Surrogate-model predictions

A lithium-on-beryllium substitution next to a niobium-on-beryllium substitution in α-beryllium monoxide was studied in ML-HSE06 (remark: shallow levels aren't counted), where its E(0/-) - E_VBM equals 7.24 eV.
Within surrogate HSE06, Nb on La's site next to Sr on La's site in hexagonal La2O3 [P-3m1] (remark: shallow levels aren't counted) is found to have an E(-/2-) - E_VBM of 5.05 eV.
Within ML-HSE06, hafnium on the oxygen site next to a missing oxygen atom in ferroelectric orthorhombic hafnium(IV) oxide (remark: shallow levels aren't counted) is found to have an E(+/0) - E_VBM of 4.16 eV.
An aluminum-on-silicon substitution next to an yttrium-on-silicon substitution in beta-trisilicon tetranitride [P63/m, hexagonal] was studied in ML-HSE06 (remark: shallow levels aren't counted), where its E(0/-) - E_VBM equals 0.86 eV.
Within ML-estimated HSE06, copper in an interstitial position next to sodium in an interstitial position in quartz (silicon(IV) oxide) [P3221, trigonal] (remark: shallow levels aren't counted) is found to have an E(0/2-) - E_VBM of 7.69 eV.
A lanthanum-on-hafnium substitution next to an oxygen interstitial in monoclinic hafnium zirconate [Pc, monoclinic] (ordered alloy structure) was studied in ML-predicted HSE06 (remark: shallow levels aren't counted), where its E(+/-) - E_VBM equals 1.19 eV.
Within surrogate HSE06, a chlorine-on-phosphorus substitution next to a strontium-on-gallium substitution in gallium monophosphide (remark: shallow levels aren't counted) is found to have an E(+/0) - E_VBM of 1.81 eV.
A calcium-on-tin substitution next to an antimony-on-tin substitution in rutile tin(IV) oxide was studied in ML-HSE06 (remark: shallow levels aren't counted), where its E(0/-) - E_VBM equals 0.88 eV.
Within ML-estimated HSE06, a hafnium-on-yttrium substitution next to a niobium-on-yttrium substitution in bixbyite yttrium sesquioxide (remark: shallow levels aren't counted) is found to have an E(+/0) - E_VBM of 5.09 eV.
A sulfur-on-oxygen substitution next to hydrogen in an interstitial position in bixbyite diindium trioxide was studied in ML-HSE06 (remark: shallow levels aren't counted), where its E(5+/3+) - E_VBM equals 0.53 eV.
Within ML-predicted HSE06, a substitutional indium impurity next to a substitutional magnesium impurity in cubic diamond (carbon) (remark: shallow levels aren't counted) is found to have an E(0/-) - E_VBM of 2.18 eV.
Within ML-HSE06, a phosphorus-on-zirconium substitution next to a zinc-on-zirconium substitution in monoclinic zirconium(IV) oxide [P21/c, monoclinic] (remark: shallow levels aren't counted) is found to have an E(2+/+) - E_VBM of 0.45 eV.
Within estimated HSE06, a boron-on-magnesium substitution next to a chlorine-on-oxygen substitution in magnesium monoxide (remark: shallow levels aren't counted) is found to have an E(+/0) - E_VBM of 5.55 eV.
Within ML-predicted HSE06, an iron-on-aluminum substitution next to lithium in an interstitial position in θ-aluminum(III) oxide [C2/m, monoclinic] (remark: shallow levels aren't counted) is found to have an E(0/-) - E_VBM of 5.66 eV.
Within ML-predicted HSE06, Sr on Al's site next to interstitial Cr in wurtzite AlN [P63mc] (remark: shallow levels aren't counted) is found to have an E(0/-) - E_VBM of 4.45 eV.
An iron-on-zinc substitution next to a lithium-on-zinc substitution in zinc monoxide was studied in ML-estimated HSE06 (remark: shallow levels aren't counted), where its E(0/-) - E_VBM equals 2.35 eV.
Within ML-estimated HSE06, a niobium-on-indium substitution next to zinc on the gallium site in monoclinic indium gallium zinc oxide [P2/m, monoclinic] (ordered alloy structure) (remark: shallow levels aren't counted) is found to have an E(2+/+) - E_VBM of 0.06 eV.
A copper-on-gallium substitution next to a nitrogen-on-oxygen substitution in β-gallium sesquioxide was studied in estimated HSE06 (remark: shallow levels aren't counted), where its E(+/0) - E_VBM equals 2.12 eV.
A vacancy of Ge next to interstitial Na in diamond-cubic Ge [Fd-3m] was studied in surrogate HSE06 (remark: shallow levels aren't counted), where its E(0/-) - E_VBM equals 0.08 eV.
Within ML-HSE06, Mg on Mo's site next to interstitial H in 2H-MoS2 [P63/mmc] (remark: shallow levels aren't counted) is found to have an E(-/2-) - E_VBM of 1 eV.
A chlorine-on-oxygen substitution next to nickel in an interstitial position in rutile titanium(IV) oxide [P42/mnm, tetragonal] was studied in ML-HSE06 (remark: shallow levels aren't counted), where its E(5+/3+) - E_VBM equals 0.38 eV.
A substitutional bromine impurity next to a substitutional nitrogen impurity in elemental silicon was studied in estimated HSE06 (remark: shallow levels aren't counted), where its E(2+/+) - E_VBM equals 0.69 eV.
A scandium-on-silicon substitution next to a silicon interstitial in zircon-type hafnium(IV) silicate was studied in ML-predicted HSE06 (remark: shallow levels aren't counted), where its E(+/-) - E_VBM equals 5.13 eV.
Within surrogate HSE06, a magnesium-on-boron substitution next to a silicon-on-arsenic substitution in cubic boron monoarsenide [F-43m, cubic] (remark: shallow levels aren't counted) is found to have an E(0/-) - E_VBM of 0.21 eV.